triclinic Al₂InTeSe₂I [P1̄]
functional: ML-r²SCAN+rVV10 and r²SCAN
stabilisation energy of the electron polaron: 35 meV

orthorhombic CaSn₇P₁₂ [Cmm2]
functional: ML-r2SCAN meta-GGA
high-frequency edge of the phonon DOS: 408 cm^-1